Machine-learning estimates, not calculations

We ran ML-estimated r²SCAN+rVV10 on the TaB$_{2}$(10$\bar{1}$1) [P6/mmm]/Gd$_{2}$BiO$_{2}$(101) [I4/mmm] interface and found that its W$_{sep}$ is 1.62 J/m2.